Machine-learning estimates, not calculations

ML-HSE06 gives migration of the calcium interstitial in orthorhombic YF3 (q=+2) a migration barrier of 1.74 eV.